crystal & space group & case & functional & remark & result \\
\hline
SmAuIn2(20-1) & C2, No. 5 & - & ML-DFT (r2SCAN) & - & surface formation energy 0.88 J/m² \\
C12H17BrFNO & P2_1, No. 4 & - & ML-hybrid DFT (HSE06) & - & estimated bandgap energy 5.19 eV \\
AlAs(001)/YRh5 interface & - & - & ML-r2SCAN with HSE06 band edges & this method failed a lab check & ΦBn 0.78 eV \\
Y2O3(110) [Ia-3]/PbSb2O6(10-12) [P-31m] interface & - & - & ML-r2SCAN+rVV10 with HSE06 band edges & - & valence band lineup (Y2O3 measured from PbSb2O6) -0.65 eV \\
Cd4OSe3 & P-43m, No. 215 & oxygen self-interstitial (O_i) & ML-hybrid DFT (HSE06) & further charges may be stable & (0/−) acceptor level above the valence band 1.10 eV \\
Cu2Al2Se3Te & C2, No. 5 & - & ML-DD-RSH-CAM with spin-orbit coupling & - & estimated bandgap energy 2.51 eV \\
RuSbAs & Pmn21 & - & ML-DFT (r2SCAN) & - & ε_elec from r2SCAN 21.3 \\
ZrB3(2-1-12) & P-31m, No. 162 & - & ML-DFT (r2SCAN) & - & vacuum work function 4.00 eV \\
Mg20Zn7Mn8O35 & R-3 & Zn on Mg's site, in the growth that favours it most & ML-r2SCAN with HSE06 band edges & further charges may be stable & defect formation energy E^f for a mid-gap Fermi level 0.21 eV \\
glassy tantalum lead hafnium oxide (Pb/(Ta+Pb+Hf) = 0.16, Hf/(Ta+Pb+Hf) = 0.06) & - & - & ML-r2SCAN+rVV10 & a learned potential made the glass & ΔE_form -2.90 eV atom⁻¹ \\
InRhSnF6 & P2_1/m, No. 11 & - & ML-r2SCAN+rVV10 & - & estimated bandgap energy 1.29 eV \\
Co(0001)/NaTaO3(001) interface & - & - & ML-r2SCAN+rVV10 & this method failed a lab check & separation work 1.19 J/m² \\